Neural-network predictions (not simulated directly)

formula	space group	method	hyperbolic window width [eV]
GeSi2As4	P-42m	ML-DFT (r2SCAN)	0.000
Mg4PdNi	I422	ML-DFT (r2SCAN)	0.000